{"formula": "TiMo₄Zn₂Ge", "sg": "P4/mmm", "xc": "ML-r2SCAN", "perceptual lightness L*": 80.1}
{"formula": "Mn₃W₂O₈", "sg": "C2/c", "xc": "ML-r²SCAN+U", "magnetic moment per atom [Bohr magnetons per atom]": 0.000}